# Approximate values from a learned model

[ML-r2SCAN with HSE06's shift] amorphous Si47La22Al16B15 oxide (remark: a learned potential made the glass; this method failed a lab check): predicted Tauc gap = 6.6 eV
[ML-r2SCAN with hybrid band edges] amorphous La0.7Ta0.3O1.8 on SiGe (remark: a learned potential made the glass; this method failed a lab check): electron barrier = 2.2 eV
[ML-RPBE] Co5SiSm in P4/mmm, No. 123, (113) face: adsorption energy of O by RPBE = -1.2 eV
[ML-RPBE] Ga3Ir2Y in Cmcm, No. 63, (100) face: adsorption energy of H by RPBE = -0.4 eV